Learned estimates of DFT results

formula	method	remark	estimated optical gap E_opt from Tauc extrapolation [eV]
amorphous Sb27In17Te48Se8	ML-r2SCAN with HSE06's shift	a learned potential made the glass; this method failed a lab check	0.74
amorphous Ge40As34Al5Te21	ML-r2SCAN with HSE06's shift	a learned potential made the glass; this method failed a lab check	0.48
amorphous La0.54Sc0.46O0.982N0.345	ML-r2SCAN with HSE06's shift	a learned potential made the glass; this method failed a lab check	3.28
amorphous As22In78	ML-r2SCAN with HSE06's shift	a learned potential made the glass; this method failed a lab check	0.54
amorphous Te31Se53In16	ML-r2SCAN with HSE06's shift	a learned potential made the glass; this method failed a lab check	0.87
amorphous Al0.76Zr0.15Si0.09O0.679N0.627	ML-r2SCAN with HSE06's shift	a learned potential made the glass; this method failed a lab check	3.93
non-crystalline Si-Hf-O-N (cation ratio Si:Hf = 90:10, N/(N+O) = 0.42)	ML-r2SCAN with HSE06's shift	a learned potential made the glass; this method failed a lab check	4.42
amorphous Sb51Te20In29	ML-r2SCAN with HSE06's shift	a learned potential made the glass; this method failed a lab check	0.27
amorphous 61.7Y2O3–26.1WO3–12.2Al2O3 (mol%)	ML-r2SCAN with HSE06's shift	a learned potential made the glass; this method failed a lab check	4.41
amorphous 58.7In2O3–19SiO2–12.7WO3–9.5MgO (mol%)	ML-r2SCAN with HSE06's shift	a learned potential made the glass; this method failed a lab check	3.05
amorphous 61TiO2–20ZrO2–19HfO2 (mol%)	ML-r2SCAN with HSE06's shift	a learned potential made the glass; this method failed a lab check	4.15
amorphous Y0.56Sc0.44O0.719N0.521	ML-r2SCAN with HSE06's shift	a learned potential made the glass; this method failed a lab check	3.21